Estimates, from a fitted model

ML-estimated bandgap [electron-volts]:
Lu0.3Nd0.7VTe4 is 0.17
La$_3$YbSe$_6$ is 1.2
Ni0.994Ti0.006O is 3.8
KGeCl$_3$ is 3.9
Ba$_4$Bi$_3$IS$_8$ is 1.4
Na$_2$LiSbS$_3$ is 2.6
Si$_4$Gd$_3$Cd$_3$AsO$_{18}$ is 4.9
Al$_{0.1}$Cd$_{0.9}$Sb$_{0.15}$Se$_{0.85}$ is 1.4
Br$_4$InLi is 4.2
As3Zn4 is 0.9
In0.9Al0.1Ga4N5 is 2.7
SiSe$_{1.75}$O$_{0.25}$ is 2.8
Si(SO3)2 is 6.8
La$_2$ZrSe$_5$ is 1.1
Ba$_{2.08}$La$_{0.92}$Sn$_{0.67}$Bi$_{2.33}$Se$_8$ is 0.79
La$_2$Ta$_{1.14}$P$_{1.86}$N$_7$ is 2.7
Zn$_{0.3}$Hg$_{0.7}$Te is 0.28
Cs$_2$AgBi$_{0.61}$Sb$_{0.39}$Br$_6$ is 2.1
K$_2$CuI$_4$ is 1.7
In$_{0.1}$TeSi$_{0.9}$ (Fm$\bar{3}$m) is 0.9
FePb$_2$C$_6$O$_6$ is 3.2
Ce$_{0.6}$Ni$_{0.4}$CrO$_4$ is 1.5
CuAl0.1Ga0.9Te2 is 1.4
TlP$_5$S$_8$ is 2.4